Predictions of a model fitted to DFT for materials that may not exist (not first-principles results).

With ML-r2SCAN with HSE06 band edges, we obtain for interstitial Sr in Ni3Sr4O7 [P21] (remark: further charges may be stable) a (+1/0) CTL above the VBM of 2.75 eV. With ML-r2SCAN with HSE06 band edges, we obtain for a Ti antisite on the Zn site in ZnTi$_2$MgO$_6$ [P$\bar{1}$] (optimal growth conditions for forming the defect) (remark: further charges may be stable) a formation energy ΔE$_f$ with the Fermi level at the center of the bandgap of -1.84 eV. Calculations on AlY$_4$Se$_3$ (111) [Pm$\bar{3}$m] with ML-RPBE yield a *CO adsorption energy ΔE from RPBE of -1.20 eV. Calculations on a neutral vacancy on the Cu sublattice in CuPS$_3$ [P4$_2$/mnm] (copper-rich environment) with ML-r²SCAN yield a formation energy of 0.91 eV. Calculations on InGaP (62.5% In)/In$_{0.4375}$Al$_{0.5625}$As$_{0.4375}$P$_{0.5625}$ on GaAs(001) with ML-HSE06 + spin-orbit coupling (remark: this method failed a lab check) yield a valence band offset ΔE$_v$ (positive if lower in In$_{0.4375}$Al$_{0.5625}$As$_{0.4375}$P$_{0.5625}$) of 0.06 eV. Calculations on a crystalline IrMo gate electrode on HfO$_2$ with ML-r²SCAN (remark: a learned potential made the glass) yield an unrelaxed W$_{ad}$ of 2.79 J/m². Calculations on MnCa$_2$O$_3$ [P$\bar{3}$m1] with ML-HSE yield an estimated energy gap of 4.33 eV. Calculations on In on the Ta site in LiTaO$_3$ (lithium metatantalate) [R3c] with an ML model of the study of a defect (r2SCAN, against HSE06's band edges) (remark: further charges may be stable) yield a defect formation energy for a midgap Fermi level, minimized over the allowed atomic chemical potentials of 1.00 eV. With ML-RPBE, we obtain for a (010) slab of AuF$_2$ (gold(II) fluoride) [Pbcn] a RPBE ΔE$_{ads}$(*N) of 2.91 eV. Calculations on N on the C site in CaC$_2$ (calcium dicarbide) [I4/mmm] with ML-HSE (remark: further charges may be stable) yield a (+1/0) CTL above the VBM of 2.69 eV. With ML-r²SCAN, we obtain for NbRh$_3$ in contact with BP(001) an interfacial energy γ of 1.23 J/m². With ML-r²SCAN, we obtain for Li2LaIrH8 [P-3] an incompressibility of 41.5 GPa. Calculations on a vacancy on the Ge sublattice in PtGeSe [Pca2$_1$] with ML-r2SCAN with HSE06 band edges (remark: further charges may be stable) yield a (+1/0) CTL above the VBM of 0.53 eV. With ML-r2SCAN+U, we obtain for CuIrO3 [Im-3] a formation enthalpy of -0.79 eV/atom. Calculations on (P,In)O$_x$-inserted amorphous SiO$_2$/HfO$_2$ (inserted cations: 50% P, 50% In) with ML-r²SCAN (remark: a learned potential made the glass; this method failed a lab check; the HfO2 is largely crystalline) yield a gate threshold voltage shift of -0.263 V. Calculations on RuAsSe [Pc] with ML-r2SCAN+rVV10 yield an incompressibility of 152 GPa.